Rough figures, taken from calculations and perturbed at random.

The approximate HSE06 hybrid DFT result for the E(+2/+1) - E_VBM of C(Al) in alpha-Al2O3 (R-3c, no. 167) is 0.9 eV.
For the E(+2/0) - E_VBM of the As(Si)-H(i) complex in 4H-CSi (P63mc, no. 186), approximate HSE06 hybrid DFT yields about 1.0 eV.
The E(+1/0) - E_VBM that approximate HSE06 hybrid DFT assigns to the La(Ca)-La(Ca) complex in fluorite CaF2 is about 8.04 eV.
Applied to the Be(Al)-Y(Al) complex in wurtzite AlN (remark: the host may rearrange around Be_Al–Y_Al(+1)), approximate PBE0 gives the E(+1/0) - E_VBM as about 0.5 eV.
The approximate r2SCAN meta-GGA number for the E(+2/0) - E_VBM of N on O's site next to interstitial Li in monoclinic HfO2 (P21/c) is 0.98 eV.
Note on the Ti(Al)-H(i) complex in α-Al2O3: E(+1/0) - E_VBM with approximate PBE0 is 4.72 eV.
At the approximate HSE06 hybrid DFT level, the E(+2/0) - E_VBM for the S(O)-Zr(Hf) complex in monoclinic HfO2 (P21/c, no. 14) is 2.14 eV.
The approximate r2SCAN meta-GGA data give the E(0/−1) - E_VBM for the F(S)-Nb(Mo) complex in 2H-MoS2 (P63/mmc, no. 194) as about 0.8 eV.
Note that the approximate PBE0 E(+6/+5) - E_VBM for the C(O)-W(In) complex in cubic In2O3 (remark: C_O–W_In(+6) has rearranged away from the named sites; the host may rearrange around C_O–W_In(+6); C_O–W_In(+6) may not be converged; C_O–W_In(+5) has rearranged away from the named sites; the host may rearrange around C_O–W_In(+5); C_O–W_In(+5) may not be converged; a level of C_O–W_In may be missing) is about 1.77 eV.
Method: approximate r2SCAN meta-GGA; property: E(+2/+1) - E_VBM; structure: Pt on Si's site next to Sb on Si's site in diamond cubic Si (Fd-3m) (remark: at or just beyond a band edge in HSE06); value: about 0.23 eV.
Turning to the Al(Zn)-Cl(Te) complex in sphalerite TeZn (remark: the host may rearrange around Al_Zn–Cl_Te(0); Al_Zn–Cl_Te(-2) can rearrange into a lower defect; the host may rearrange around Al_Zn–Cl_Te(-2); Al_Zn–Cl_Te can rearrange into a lower defect), the approximate r2SCAN meta-GGA E(0/−2) - E_VBM amounts to about 1.66 eV.
According to approximate r2SCAN meta-GGA, the E(+1/0) - E_VBM for the O(N)-O(N) complex in h-BN equals about 2.92 eV.
